Output of a DFT surrogate for real and hypothetical materials (not simulated directly)

Q: What does ML-r²SCAN give for Cu3GeO2Se2 [Fmm2, orthorhombic]?
A: The daylight through a 10 nm film is 71 %.

Task: estimate the ML-r²SCAN result for AcNb2Pd9 [P4/mmm, tetragonal].
Answer: daylight through a 10 nm film 13 %